# Neural-network predictions for possibly hypothetical materials

ML-DFT-r2SCAN run on glassy NbTaZrOx (Nb:Ta:Zr = 50:33:17) (remark: a learned potential made the glass) finished: static dielectric constant ε_0 = 21.3
an ML model of a learned potential run on amorphous Al57La20Si12Sr11 oxide finished: mass density (ρ) = 3.82 g/cm^3
ML-r2SCAN+rVV10 run on Hf(0001) deposited on ScPO₄(100) (remark: this method failed a lab check) finished: work of separation = 1.40 J/m²
ML-r2SCAN+rVV10 run on C₁₃H₁₀NO₂P (C2, monoclinic) finished: valence-band hole effective mass = 8.5 m₀
ML-DFT-r2SCAN run on PtCoP(120) (Pmn2₁, orthorhombic) finished: electron work function = 5.05 eV
ML-DFT-r2SCAN run on interface between CuAl and CdSe(0001̄) finished: interface energy = 0.66 J/m²
an ML model of the study of adsorption in HSE06+D4 (starting from r2SCAN's structures) run on GaPd₂Sr₂(112) (C2/c, monoclinic) finished: energy of adsorption of H₂O from the D4-corrected HSE06 hybrid functional = -0.87 eV
ML-r2SCAN+rVV10 run on CoAl(110) deposited on Sr-terminated SrZrO₃(101) (remark: this method failed a lab check) finished: work of separation = 1.21 J/m²
ML-r2SCAN+rVV10 run on 1L PbI₂ supported on TaN(100) finished: unrelaxed work of separation W_sep = 1.66 J/m²
ML-DFT-r2SCAN run on Pd₂₀NiNbMn₄ (P1, triclinic) finished: plasma energy ħω_p = 3.00 eV
ML-DFT-r2SCAN run on AlMg₃BaF₁₁ (P6₃, hexagonal) finished: G-modulus = 38.1 GPa
ML-DFT-r2SCAN run on Ti₂RaSb₂ (C222, orthorhombic), Ra–Sb exchange defect, charge: 0 finished: site-exchange energy for two neighboring atoms = 4.34 eV
ML-r2SCAN+U run on PaV(BO3)2 (P-1) finished: valence-band hole effective mass = 12.2 m₀
ML-r2SCAN+rVV10 run on orthorhombic BaPdS₂(110) with a cubic CuCl(110) overlayer (remark: this method failed a lab check) finished: work of separation = 0.55 J/m²
ML-DFT-r2SCAN run on KB₃N₂H₁₂(100) (Cmcm, orthorhombic) finished: E_surf = 0.08 J/m²
ML-DFT-HSE06 run on Pt₂Co₂O₇ (Fd3̄m, cubic) finished: estimated energy gap = 0.00 eV